A fitted model's guesses for known or invented materials.

Formula & Symmetry & Theory & Optical anisotropy Δn (589 nm) \\
\hline
C9H4N3OSTl & P21/c & ML-r²SCAN shifted to the HSE06 gap & 0.5 \\
AgNb(SO4)2 & C2/m & ML-r²SCAN+U shifted to the HSE06 gap & 0.08 \\